Machine-learning estimates, not calculations

Crystal	Theory	Remark	Work of separation [J/m²]
orthorhombic Pd7Se4(010)/body-centered cubic W(110) interface	ML-r²SCAN+rVV10	-	3.45
SiO2(100) (rutile structure)–Pb(001) interface	ML-r²SCAN+rVV10	this method failed a lab check: a work of adhesion's change between two substrates	0.35
pyrochlore Bi2Ir2O7(111)/monoclinic TaTe2(20-1) interface	ML-r²SCAN+rVV10	-	1.14
face-centered cubic Th(111)/P-Ti3AlC(100) interface	ML-r²SCAN+rVV10	-	2.77
rhombohedral Ti2O3(11-20)/cubic HfN(100) interface	ML-r²SCAN+rVV10	-	1.79
fluorite-type PtIn2(111)/orthorhombic perovskite BaTiO3(010) interface	ML-r²SCAN+rVV10	this method failed a lab check: work of separation	0.83
tetragonal Ti5Te4(110)/tetragonal Ca2ZnN2(001) interface	ML-r²SCAN+rVV10	this method failed a lab check: work of separation	1.02
I4/mcm Zr2Si(101) on Cmmm Ta5B6(010)	ML-r²SCAN+rVV10	-	4.16
P-3m1 Co2AlSi2(11-20) on I222 Ag2BaSnS4(001)	ML-r²SCAN+rVV10	this method failed a lab check: work of separation	1.26
P4/mmm MnIr(101) on Pnma Ni2Ge(101)	ML-r²SCAN+rVV10	-	3.67
P4132 Nb3Al2C(110) on Fm-3m SrCl2(110)	ML-r²SCAN+rVV10	this method failed a lab check: work of separation	0.84
tetragonal Nb5Te4(110)/tetragonal FeF2(101) interface	ML-r²SCAN+rVV10	this method failed a lab check: work of separation	1
delafossite PtCoO2(0001)/hexagonal MnTe(0001) interface	ML-r²SCAN+rVV10	this method failed a lab check: work of separation	2.98
trigonal CaCd2P2(10-11)/wurtz-stannite Cu2MgSiSe4(010) interface	ML-r²SCAN+rVV10	-	0.49
monoclinic ZrTe3(001)/hexagonal BaAgP(10-10) interface	ML-r²SCAN+rVV10	this method failed a lab check: work of separation	0.58
cubic HfRu(111)/trigonal MgBe2N2(0001) interface	ML-r²SCAN+rVV10	this method failed a lab check: work of separation	1.71
Fm-3m LaBi(100) on I4/mcm Zr2Si(001)	ML-r²SCAN+rVV10	-	2.05
TaN(10−10) (tungsten carbide structure)–Ce(111) interface	ML-r²SCAN+rVV10	this method has passed no lab check, and failed one on pairs that react	3.14
cubic YIr2(111)/face-centered cubic Pb(100) interface	ML-r²SCAN+rVV10	-	2.46
TaN(10-10) (P-62m)/trigonal V6C5(0001) interface	ML-r²SCAN+rVV10	-	4.81
cubic Mo3Ge(110)/cubic AlP(110) interface	ML-r²SCAN+rVV10	this method failed a lab check: work of separation	2.75
cubic ZrRu(100)/trigonal Ta2C(10-10) interface	ML-r²SCAN+rVV10	-	6.11
rhombohedral RbSmS2(10-14)/monoclinic ZrS3(001) interface	ML-r²SCAN+rVV10	-	0.31
tetragonal Zr3Te(110)/tetragonal Y2BiO2(001) interface	ML-r²SCAN+rVV10	-	3.22
TiO2(110) (P4_2/mnm)/rhombohedral RbLaS2(10-14) interface	ML-r²SCAN+rVV10	-	0.58
orthorhombic BaAg2(011)/hexagonal BaNiO3(10-10) interface	ML-r²SCAN+rVV10	this method failed a lab check: work of separation	1.81
Fm-3m Pd(100) on Fm-3m Ir(111)	ML-r²SCAN+rVV10	-	4.26
hexagonal TaB2(10-12)/tetragonal ZrS(001) interface	ML-r²SCAN+rVV10	-	2.04
K(110) on PtSi(111) (MnP structure)	ML-r²SCAN+rVV10	this method has passed no lab check, and failed one on pairs that react	1.35
cubic CsF(110)/orthorhombic SrZnO2(001) interface	ML-r²SCAN+rVV10	-	1.07
cubic RuAl(110)/cubic PbSe(110) interface	ML-r²SCAN+rVV10	this method failed a lab check: work of separation	2.03
orthorhombic P(010)/cubic InSb(110) interface	ML-r²SCAN+rVV10	-	0.23